Estimates, from a fitted model

# ML-estimated Debye temperature [K]; ML-estimated highest phonon frequency [cm-1]
NdCu2P2 is 349 337
SmCoAu11 is 168 182
ZrPd2Ga is 199 192
HgGa2 (No. 225) is 151 140
Pd3Co4Ge4 is 325 301
Ir2TiSe6 is 228 297
LaMgS is 296 308
Mn2.1Ni0.9In is 284 230